ML-DFT (r2SCAN) predicts that a GdB2 contact on ZnTe(001) has an areal energy density of the interface of 0.1 J m⁻². ML-DFT (r2SCAN) gives a Mo3Ga contact on BeTe(110) an areal energy density of the interface of 1.7 J m⁻². ML-DFT (r2SCAN) predicts that a RuB2 contact on CdS(0001) has an areal energy density of the interface of 1.4 J m⁻². ML-DFT (r2SCAN) predicts that a CuGa2 contact on c-BN(110) has an areal energy density of the interface of 3.5 J m⁻². ML-DFT (r2SCAN) predicts that a CrGe contact on Ge(110) has an areal energy density of the interface of 1.4 J m⁻². ML-DFT (r2SCAN) predicts that a LaZn contact on GaN(10-10) has an areal energy density of the interface of -0.2 J m⁻². ML-DFT (r2SCAN) predicts that AuZn on H-terminated diamond(001) has an areal energy density of the interface of 0.8 J m⁻². ML-DFT (r2SCAN) predicts that a Hf2Si contact on O-terminated diamond(111) has an areal energy density of the interface of -5.8 J m⁻². ML-DFT (r2SCAN) gives a V contact on 3C-SiC(100) an areal energy density of the interface of 1.2 J m⁻². ML-DFT (r2SCAN) predicts that a RhPb contact on c-BN(001) has an areal energy density of the interface of 4.9 J m⁻². ML-DFT (r2SCAN) gives a ZrSi2 contact on ZnO(0001) an areal energy density of the interface of -3.0 J m⁻². ML-DFT (r2SCAN) predicts that a PdSn contact on O-terminated diamond(100) has an areal energy density of the interface of -1.2 J m⁻².